Estimated by a model fitted to DFT

the hexagonal Ru (10$\bar{1}$1)/fcc Rh (110) interface was studied in ML-r2SCAN+rVV10, where its work of separation equals 4.91 J/m².
Within ML-r2SCAN+rVV10, the cubic YPt$_3$ (100)/hexagonal Ru$_2$B$_3$ (10$\bar{1}$1) interface is found to have a work of separation of 4.36 J/m².
the interface between Ba (110) and PtCoO$_2$ (01$\bar{1}$2) was studied in ML-r2SCAN+rVV10 (remark: this method has passed no lab check, and failed one on pairs that react), where its work of separation equals 2.31 J/m².
Within ML-r2SCAN+rVV10, the hexagonal Ru (10$\bar{1}$1)/bcc Na (110) interface is found to have a work of separation of 1.67 J/m².
the orthorhombic YGe$_3$ (010)/hexagonal WC (10$\bar{1}$0) interface was studied in ML-r2SCAN+rVV10, where its work of separation equals 3.45 J/m².
Within ML-r2SCAN+rVV10, Im-3m Li(110) on P-3m1 CaMg2Bi2(10-11) (remark: this method failed a lab check: work of separation) is found to have a work of separation of 0.87 J/m².
Within ML-r2SCAN+rVV10, the perovskite LaRhO$_3$ (001)/antifluorite K$_2$Te (110) interface is found to have a work of separation of 0.92 J/m².
Within ML-r2SCAN+rVV10, the cubic Laves phase YNi$_2$ (110)/tetragonal W$_5$Si$_3$ (110) interface is found to have a work of separation of 4.51 J/m².
the tetragonal Fe$_2$B (211)/rhombohedral PdCoO$_2$ (0001) interface was studied in ML-r2SCAN+rVV10, where its work of separation equals 4.89 J/m².
the tetragonal Zr$_5$Te$_4$ (110)/fcc Au (111) interface was studied in ML-r2SCAN+rVV10, where its work of separation equals 1.51 J/m².
Within ML-r2SCAN+rVV10, Pm-3m Pd3Sn(100) on Fd-3m LaRh2(111) is found to have a work of separation of 3.15 J/m².
Within ML-r2SCAN+rVV10, Sc(0001) on YF3(010) (β-YF3 structure) (remark: this method failed a lab check: a work of adhesion's change between two substrates) is found to have a work of separation of 1 J/m².
Within ML-r2SCAN+rVV10, the interface between Re (0001) and CoSi (001) (remark: this method has passed no lab check, and failed one on pairs that react) is found to have a work of separation of 4.3 J/m².
R-3m Al4C3(0001) on F-43m CdTe(111)A was studied in ML-r2SCAN+rVV10, where its work of separation equals 0.38 J/m².
Within ML-r2SCAN+rVV10, the orthorhombic ZrSi (001)/cubic HfB$_{12}$ (110) interface is found to have a work of separation of 3.58 J/m².
the tetragonal Ti$_3$Ge (101)/face-centered cubic Ni (100) interface was studied in ML-r2SCAN+rVV10, where its work of separation equals 4.51 J/m².